* monolayer SnSe2 on CuZn(110): ML-r²SCAN+rVV10 work per unit area to rigidly separate the interface 3.77 J m⁻²
* film of TiH2 on AlN(000-1): ML-r2SCAN interfacial energy γ 1.48 J m⁻²